Machine-learning estimates, not calculations

| Formula | Theory | Remark | Result |
|---|---|---|---|
| mullite-type Bi2Al4O9(100)/tetragonal BaSrTi2O6(100) [perovskite (110)] | ML-r²SCAN+rVV10 | - | work of separation per unit area 0.96 J/m^2 |
| tetragonal Cu2ZnSnSe4(100)/cubic Si(100) | ML-r²SCAN+rVV10 | - | work of separation per unit area 1.76 J/m^2 |
| bcc V(110)/tetragonal CrO2(100) | ML-r²SCAN+rVV10 | - | work of separation per unit area 4.85 J/m^2 |
| LaAlO3(11−20) (rhombohedral perovskite type) covered by Al(111) | ML-r²SCAN+rVV10 | this method failed a lab check: a work of adhesion's change between two substrates | interface separation energy 1.19 J/m^2 |
| Nb2C(01−11) (anti-CdI2 type) covered by Zn(0001) | ML-r²SCAN+rVV10 | this method has passed no lab check, and failed one on pairs that react | interface separation energy 2.62 J/m^2 |
| orthorhombic YAlO3(100)/trigonal SrSb2O6(10-11) | ML-r²SCAN+rVV10 | - | work of separation per unit area 1.55 J/m^2 |
| hexagonal TaSi2(0001)/cubic LaH2(111) | ML-r²SCAN+rVV10 | - | work of separation per unit area 2.31 J/m^2 |
| tetragonal Ba2Nb5O9(001)/rhombohedral PdCoO2(01-15) | ML-r²SCAN+rVV10 | - | work of separation per unit area 2.17 J/m^2 |